In place of calculations or measurements, all entries below give a machine-learned model's estimate of what the named method would yield. Some random noise has been added.

[ML-HSE06] The neutral binding energy (referenced to the two isolated neutral defects, positive if pairing is favoured) for one P atom in place of a host O atom immediately neighbouring the P_O substitutional defect in GeO2 (P42/mnm) is about 1.1 eV.
What does ML-HSE06 give for the association energy (energy released on pairing, with all species neutral) of Br substituting for F adjacent to an extra Sc atom between lattice sites in fluorite CaF2? about -0.22 eV.
In the case of the 1NN complex of the Hf interstitial with a single Zn interstitial in La2O3, the defect-pair binding energy (all species neutral, positive for attraction) from ML-HSE06 is about 0.9 eV.
Estimated binding energy (separated minus paired, all defects neutral) for an interstitial Pt atom as a nearest neighbour of Br on the S sublattice in bulk 2H-MoS2 (ML-HSE06): 0.64 eV.
For a complex of an interstitial S atom and one H atom in an interstitial position at nearest-neighbour separation in Sc2O3 (Ia-3), the binding energy (energy released when two neutral defects form a neutral pair) at the ML-HSE06 level of theory is 3.33 eV.
Next is interstitial Zn next to the Mg_Al substitutional defect in wurtzite AlN, where ML-HSE06 puts the binding energy (separated minus paired, all defects neutral) at about 5.3 eV.
Note on one W atom in an interstitial position with the Ni_Ge substitutional defect as its nearest neighbour in GeO2 (P3121) (remark: all defects neutral): pairwise binding energy with ML-HSE06 is about 6.94 eV.
In the ML-HSE06 description of one Zr atom in place of a host Ce atom in the first coordination shell of the C interstitial in CeO2, the binding energy (drop in energy from two distant neutral defects to one neutral pair) is 2.9 eV.
Within the ML-HSE06 approximation, the neutral-pair binding energy (positive when the pair is more stable than its separate neutral parts) for Cr occupying one W site directly beside the Cl-on-Se substitution in WSe2 (P63/mmc) takes the value 1.6 eV.
With the ML-HSE06 functional, the neutral complex binding energy for the H_i defect in the first coordination shell of one N atom in place of a host S atom in MoS2 (P63/mmc) works out to 3.2 eV.
The ML-HSE06 prediction for the neutral complex binding energy of the 1NN complex of interstitial Ti with Be at a site normally held by Ge in GeO2 (P42/mnm) is about 7.5 eV.
For reference, the ML-HSE06 binding energy for an interstitial B atom adjacent to Sb on the O sublattice in Sc2O3 (remark: all defects neutral) is about 2.92 eV.
Within ML-HSE06, the pairing energy (isolated neutral defects minus neutral pair, positive if bound) for one P atom in place of a host O atom and a vacancy left by a missing O atom side by side in hafnon, HfSiO4 comes to 3.05 eV.
Entry for HfO2 (Pca21) with Si substituting for O sitting right next to the F_i defect: ML-HSE06 neutral-pair binding energy = 2.3 eV.
[ML-HSE06] The neutral binding energy (referenced to the two isolated neutral defects, positive if pairing is favoured) for the Fe_i defect and an extra Al atom between lattice sites in adjacent positions in the HfSiO4 (I41/amd) lattice is about -0.25 eV.
This section concerns wurtzite GaN with a vacant Ga site sitting right next to the Pt_i defect, whose complex binding energy (sum of the two neutral formation energies minus that of the neutral pair) in ML-HSE06 is 7.8 eV.
Next is the defect formed when the N vacancy captures a single W interstitial in wurtzite AlN, where ML-HSE06 puts the pair stabilization energy (energy saved by combining two neutral defects into a neutral complex) at about 3.8 eV.
